ML estimates for materials that may not exist (not simulated directly).

bilayer MnCl2O6 by ML-r2SCAN+rVV10 (remark: this method failed a lab check) -> separation work 0.267 J m⁻²
bilayer BaPSe3 by ML-r2SCAN+rVV10 (remark: this method failed a lab check) -> separation work 0.252 J m⁻²
2L-InTe by ML-r2SCAN+rVV10 (remark: this method failed a lab check) -> separation work 0.229 J m⁻²
bilayer LiNH3Br by ML-r2SCAN+rVV10 (remark: this method failed a lab check) -> separation work 0.303 J m⁻²
2L-Sb3PTe6 by ML-r2SCAN+rVV10 (remark: this method failed a lab check) -> separation work 0.330 J m⁻²
2L-HgCdAsBr by ML-r2SCAN+rVV10 (remark: this method failed a lab check) -> separation work 0.356 J m⁻²
2L-LiI by ML-r2SCAN+rVV10 (remark: this method failed a lab check) -> separation work 0.187 J m⁻²
bilayer InGaS3 by ML-r2SCAN+rVV10 (remark: this method failed a lab check) -> separation work 0.259 J m⁻²
bilayer CuBiP2Te6 (space group 148) by ML-r2SCAN+rVV10 (remark: this method failed a lab check) -> separation work 0.304 J m⁻²
2L-PbPO3F by ML-r2SCAN+rVV10 (remark: this method failed a lab check) -> separation work 0.354 J m⁻²
2L-Th2PdI4 by ML-r2SCAN+rVV10 (remark: this method failed a lab check) -> separation work 0.234 J m⁻²
2L-HfTeSe by ML-r2SCAN+rVV10 (remark: this method failed a lab check) -> separation work 0.287 J m⁻²
2L-CoNiTe4 by ML-r2SCAN+rVV10 (remark: this method failed a lab check) -> separation work 0.713 J m⁻²
2L-RbGaP2S6 by ML-r2SCAN+rVV10 (remark: this method failed a lab check) -> separation work 0.236 J m⁻²
2L-TaFe2Te2 by ML-r2SCAN+rVV10 (remark: this method failed a lab check) -> separation work 0.370 J m⁻²
2L-ZrTeSe by ML-r2SCAN+rVV10 (remark: this method failed a lab check) -> separation work 0.295 J m⁻²
2L-TaRuSe4 by ML-r2SCAN+rVV10 (remark: this method failed a lab check) -> separation work 0.360 J m⁻²
2L-FeHfTe4 by ML-r2SCAN+rVV10 (remark: this method failed a lab check) -> separation work 0.361 J m⁻²
bilayer VIrS4 by ML-r2SCAN+rVV10 (remark: this method failed a lab check) -> separation work 0.364 J m⁻²
2L-RuOCl2 by ML-r2SCAN+rVV10 (remark: this method failed a lab check) -> separation work 0.270 J m⁻²
2L-AsGeSe3 by ML-r2SCAN+rVV10 (remark: this method failed a lab check) -> separation work 0.294 J m⁻²
2L-NbRuS4 by ML-r2SCAN+rVV10 (remark: this method failed a lab check) -> separation work 0.373 J m⁻²
bilayer AgC2N2H2Se2Br by ML-r2SCAN+rVV10 (remark: this method failed a lab check) -> separation work 0.283 J m⁻²
2L-WO3 by ML-r2SCAN+rVV10 (remark: this method failed a lab check) -> separation work 0.423 J m⁻²
bilayer YInP2Se6 by ML-r2SCAN+rVV10 (remark: this method failed a lab check) -> separation work 0.248 J m⁻²
2L-ScI(OH)2 by ML-r2SCAN+rVV10 (remark: this method failed a lab check) -> separation work 0.486 J m⁻²
bilayer AlTe by ML-r2SCAN+rVV10 (remark: this method failed a lab check) -> separation work 0.215 J m⁻²
2L-HfSiS4 by ML-r2SCAN+rVV10 (remark: this method failed a lab check) -> separation work 0.266 J m⁻²
2L-CoSe by ML-r2SCAN+rVV10 (remark: this method failed a lab check) -> separation work 0.380 J m⁻²
bilayer CdAlGaS4 by ML-r2SCAN+rVV10 (remark: this method failed a lab check) -> separation work 0.278 J m⁻²
bilayer Mn3Se4 by ML-r2SCAN+rVV10 (remark: this method failed a lab check) -> separation work 0.458 J m⁻²
2L-Nb3I8 by ML-r2SCAN+rVV10 (remark: this method failed a lab check) -> separation work 0.246 J m⁻²